Estimates from a network trained on simulations for known or invented materials (not simulated directly):

YP3O9 [C222_1, no. 20]
functional: ML-r2SCAN+rVV10 and r2SCAN
electron polaron mass: 0.91 m_e

CoRhTeO6 [P4_2nm, no. 102]
functional: ML-r2SCAN+U
electron polaron mass: 2.37 m_e

Mg2SbBO6 [Pnma]
functional: ML-DFT (r2SCAN)
electron polaron mass: 0.70 m_e

ordered Sc0.125Al0.875N [Cm, no. 8]
functional: ML-DFT (r2SCAN)
electron polaron mass: 0.395 m_e

BaCa2As2 [P-3m1, no. 164]
functional: ML-r2SCAN+rVV10 and r2SCAN
electron polaron mass: 0.85 m_e

ScP5 [P2_1/m, no. 11]
functional: ML-DFT (r2SCAN)
electron polaron mass: 0.45 m_e

Sb3O4Br [P2/c, no. 13]
functional: ML-DFT (r2SCAN)
electron polaron mass: 1.72 m_e

ordered K0.5Li0.5F [C2/c, no. 15]
functional: ML-DFT (r2SCAN)
electron polaron mass: 2.05 m_e

Ba3Ta2S8 [R-3m, no. 166]
functional: ML-r2SCAN+rVV10 and r2SCAN
electron polaron mass: 2.08 m_e

Ba2AlO3Br [P4/nmm, no. 129]
functional: ML-DFT (r2SCAN)
electron polaron mass: 1.14 m_e

pyrochlore Sm2Sn2O7
functional: ML-DFT (r2SCAN)
electron polaron mass: 0.48 m_e

Be2ZnMoN4 [I-42m, no. 121]
functional: ML-DFT (r2SCAN)
electron polaron mass: 0.83 m_e